Throughout this document, values are a machine-learned model's estimates of what the named functional would produce, not calculations or measurements. Some random noise has been added.

In this work, the interfacial work of separation for the NiAl(110)/orthorhombic perovskite-type LaScO₃(100) interface with 4.4 zirconium atoms per square nanometre (remark: not checked against measurements) at the ML-r2SCAN level is about 0.9 J/m².
Within the ML-r2SCAN+rVV10 approximation, the relaxed work of separation (cost per unit area of detaching the film, with the impurity on the more favourable face) for NiAl(110) bonded to antifluorite-type Li₂O(110) with 5.7 atoms of chlorine per square nanometre in between (remark: this method failed a lab check: a work of adhesion's change between two substrates) takes the value 0.6 J/m².
Result for an interface holding nitrogen at a dose of 1.2e15 cm^-2 between Y(0001) and β-YF3-type YF₃(010) (remark: not checked against measurements), ML-r2SCAN level, relaxed film-substrate work of separation: about 1.57 J/m².
Next is Cu(111) on HfO₂(111) (baddeleyite type) with manganese at a dose of 1.2e15 cm^-2 where the two meet (remark: this method failed a lab check: a work of adhesion's change between two substrates), where ML-r2SCAN+rVV10 puts the relaxed work of adhesion at about 2.16 J/m².
For W(110) on Ta-ended TaN(0001) (tungsten carbide type) with 11.4 hydrogen atoms per square nanometre between them (remark: not checked against measurements), the relaxed work of adhesion at the ML-r2SCAN level of theory is 4.02 J/m².
For the Ir(001)/TiO2-ended cubic perovskite-type BaTiO₃(001) stack with 4.7e14 oxygen atoms per square centimetre between the layers (remark: not checked against measurements), the ML-r2SCAN relaxed adhesion energy (work per area to split the interface, minimized over which surface keeps the impurity) is 0.7 J/m².
With ML-r2SCAN+rVV10, the work of separation after relaxation for Na(110) on CrB-type TaB(111) with fluorine at 1.40 monolayer coverage trapped beneath the film (remark: this method has passed no lab check, and failed one on pairs that react) is 0.8 J/m².
If ML-r2SCAN is used for a layer of Mo(110) on a substrate of X1 oxyorthosilicate-type La₂SiO₅(100) with 8.6 atoms of sulfur per square nanometre sandwiched between them (remark: not checked against measurements), the resulting impurity-modified work of separation is 0.2 J/m².
ML-r2SCAN relaxed work of adhesion for the W(110)-on-C-ended ζ-Fe2N-type W₂C(110) interface carrying aluminum at a coverage of 0.77 ML (remark: not checked against measurements): 2.54 J/m².
This section concerns the Cd(0001)/β-YF3-type YF₃(010) interface with manganese at an areal density of 2.4 nm^-2 (remark: this method failed a lab check: a work of adhesion's change between two substrates), whose work of separation after relaxation in ML-r2SCAN+rVV10 is 0.13 J/m².
ML-r2SCAN film-substrate work of separation (including relaxation, with the impurity remaining on the surface where it is more stable) for rutile-type RuO₂(100) coated with Cu(111), with 0.20 ML of oxygen at the boundary (remark: not checked against measurements): 1.5 J/m².
ML-r2SCAN puts the relaxed film-substrate work of separation for TiN(001) on monazite-type LaPO₄(010) with titanium at a coverage of 1/2 ML where the two meet (remark: not checked against measurements) at about 1.00 J/m².
The predicted relaxed interfacial work of separation for the Cu(001)/valentinite-type Sb₂O₃(100) interface with chlorine at 10.5 atoms per nm² (remark: this method failed a lab check: a work of adhesion's change between two substrates), using ML-r2SCAN+rVV10, is 0.36 J/m².
Question: For Cd(0001) on HfO₂(110) (polar orthorhombic hafnia type) with 1.4e15 aluminum atoms per square centimetre where the two meet (remark: this method failed a lab check: a work of adhesion's change between two substrates), what is the separation energy per unit area (after relaxation, impurity kept on the side that minimizes the energy) in ML-r2SCAN+rVV10? Answer: 1.4 J/m².
In ML-r2SCAN+rVV10, the relaxed adhesion energy (work per area to split the interface, minimized over which surface keeps the impurity) associated with Ag(001) in contact with rhombohedral MoB2-type MoB₂(101̄4) across an interface containing carbon at a coverage of 1/3 ML (remark: this method has passed no lab check, and failed one on pairs that react) is about 1.8 J/m².
Applied to Ta(110) on Co2Si-type Ni₂Si(100) with 1 ML of nitrogen trapped beneath the film (remark: this method has passed no lab check, and failed one on pairs that react), ML-r2SCAN+rVV10 gives the relaxed work of separation (impurity left on the energetically preferred surface) as 1.63 J/m².
For the interfacial work of separation (both surfaces relaxed, impurity retained by the one that binds it more strongly) of the In(101)/ZrO₂(111) (baddeleyite type) boundary decorated with an amount of sulfur equivalent to 0.50 ML (remark: not checked against measurements), ML-r2SCAN yields about 0.5 J/m².
Result for the interface between Ir(001) and ruthenium diboride-type RuB₂(110) containing 4.6 atoms of chlorine per square nanometre (remark: not checked against measurements), ML-r2SCAN level, relaxed interfacial work of separation: 0.5 J/m².
